Machine-learning estimates, not calculations

| Formula | Case | Functional | Complex binding energy (isolated defects minus complex) for Ti_Zr^0 + N_i^1- -> (Ti_Zr–N_i)^1- [eV] |
|---|---|---|---|
| baddeleyite (ZrO2) | defect pair of a Ti substitutional on Zr and N at an interstitial site | ML-predicted HSE | 0.41 |